Surrogate-model predictions

CuPd(110) on YF3(111) (β-YF3 structure) by ML-predicted r2SCAN+rVV10 (remark: this method failed a lab check: a work of adhesion's change between two substrates) -> work of separation 0.59 J m-2
TiSi(110)/PtSi(100) by ML-predicted r2SCAN+rVV10 -> work of separation 2.64 J m-2
Au(111)/HfMo2(110) by ML-predicted r2SCAN+rVV10 -> work of separation 4.15 J m-2
Fm-3m Co2FeSi(100) on Fm-3m TiN(100) by ML-predicted r2SCAN+rVV10 -> work of separation 2.99 J m-2
Ta4N5(001)/Mo3Ga(100) by ML-predicted r2SCAN+rVV10 -> work of separation 3.58 J m-2
W5Si3(110)/IrO2(101) by ML-predicted r2SCAN+rVV10 -> work of separation 3.92 J m-2
In(101) bonded to baddeleyite-type HfO2(111) by ML-predicted r2SCAN+rVV10 (remark: this method failed a lab check: a work of adhesion's change between two substrates) -> work of separation 0.55 J m-2
Mg(0001)/PrPt2(110) by ML-predicted r2SCAN+rVV10 -> work of separation 2.52 J m-2
Nb2B3(010)/Nb3Ge(100) by ML-predicted r2SCAN+rVV10 -> work of separation 4.21 J m-2
LuNiSb(110)/Cu3VS4(110) by ML-predicted r2SCAN+rVV10 -> work of separation 1.6 J m-2
NiS(11-20)/ZrGe(010) by ML-predicted r2SCAN+rVV10 -> work of separation 2.14 J m-2
TaAs2(20-1)/Mo3Al2C(100) by ML-predicted r2SCAN+rVV10 -> work of separation 2.87 J m-2